# Approximate values from a learned model for possibly hypothetical materials

Ho3Ni6Pt2 in Im-3m
functional: ML-r2SCAN
mean interband ε2 from 800 to 2500 nm: 45.2

Nb10Sn3Bi3 in P-62m
functional: ML-r2SCAN
mean interband ε2 from 800 to 2500 nm: 38.7

Mn2Ti3N5 in P4/nmm
functional: ML-r2SCAN
mean interband ε2 from 800 to 2500 nm: 22.8

Y3Lu4SiPd2Pt2 in P2/m
functional: ML-r2SCAN
mean interband ε2 from 800 to 2500 nm: 36.1

LiTa27O27 in P4/mmm
functional: ML-r2SCAN
mean interband ε2 from 800 to 2500 nm: 23.4

Ca3ErPd4 in P4/mmm
functional: ML-r2SCAN
mean interband ε2 from 800 to 2500 nm: 38.3

WLaBi in P4/nmm
functional: ML-r2SCAN+rVV10
mean interband ε2 from 800 to 2500 nm: 18.4

Sr2Ti12Cu5S28 in Amm2
functional: ML-r2SCAN
mean interband ε2 from 800 to 2500 nm: 5.2

PbHgSe in P-3
functional: ML-r2SCAN+rVV10
mean interband ε2 from 800 to 2500 nm: 4.8

TaAl4Ga4Co3Ru4 in F-43m
functional: ML-r2SCAN
mean interband ε2 from 800 to 2500 nm: 24.8

CoRhSn in P-62m
functional: ML-r2SCAN
mean interband ε2 from 800 to 2500 nm: 38.3

LaRhAl4Si2 in I4mm
functional: ML-r2SCAN
mean interband ε2 from 800 to 2500 nm: 34.8

YTiB4 in P6/mmm
functional: ML-r2SCAN
mean interband ε2 from 800 to 2500 nm: 9.1

Y2Ho2MgScS in P2/m
functional: ML-r2SCAN
mean interband ε2 from 800 to 2500 nm: 31.3

CrCuIrPt in Pmmm
functional: ML-r2SCAN
mean interband ε2 from 800 to 2500 nm: 54.3

ScNi2IrB in P4/mmm
functional: ML-r2SCAN
mean interband ε2 from 800 to 2500 nm: 22.1

Ba6SrMg5 in Immm
functional: ML-r2SCAN
mean interband ε2 from 800 to 2500 nm: 26.6

HfNiAs2 in I-4m2
functional: ML-r2SCAN
mean interband ε2 from 800 to 2500 nm: 33.8

Sc2Li3CuSi4 in P-4m2
functional: ML-r2SCAN
mean interband ε2 from 800 to 2500 nm: 23.2

FeCo12B6 in R-3m
functional: ML-r2SCAN
mean interband ε2 from 800 to 2500 nm: 44.9

CaRuAs2 in P21/m
functional: ML-r2SCAN
mean interband ε2 from 800 to 2500 nm: 19.4

Ba2PtGaO2 in Pbcm
functional: ML-r2SCAN
mean interband ε2 from 800 to 2500 nm: 5.5

V3GaN in Cmcm
functional: ML-r2SCAN
mean interband ε2 from 800 to 2500 nm: 41.2

ZnCo2Se4 in P3m1
functional: ML-r2SCAN+rVV10
mean interband ε2 from 800 to 2500 nm: 18.5

Ta2WRuC3 in Cm
functional: ML-r2SCAN
mean interband ε2 from 800 to 2500 nm: 41.3

Mg3PtIn3Si2 in P-62m
functional: ML-r2SCAN
mean interband ε2 from 800 to 2500 nm: 23.6

Rh3NiAl4 in P4/mmm
functional: ML-r2SCAN
mean interband ε2 from 800 to 2500 nm: 27.9

NbZn5Ni2Mo2 in P-3m1
functional: ML-r2SCAN
mean interband ε2 from 800 to 2500 nm: 40.5

ScMg5Pt2 in P4/mmm
functional: ML-r2SCAN
mean interband ε2 from 800 to 2500 nm: 39.0

CaPd2Al5 in Immm
functional: ML-r2SCAN
mean interband ε2 from 800 to 2500 nm: 34.3

CaPd10In in Pmmm
functional: ML-r2SCAN
mean interband ε2 from 800 to 2500 nm: 45.8

Ce4Sc4Co8Ni2Sn5 in Pmma
functional: ML-r2SCAN
mean interband ε2 from 800 to 2500 nm: 34.5